Properties predicted by machine learning for known or invented materials:

ML-HSE06 hybrid DFT gives the (10-10) surface of Ra3ZnNb2O9 (space group P-3m1) (from the bulk band edges) an ionization energy of 6.31 eV.
ML-r2SCAN meta-GGA predicts that hexagonal Ca2Rh12Sb7 (space group P-6) has a plasma frequency of 1.97 eV.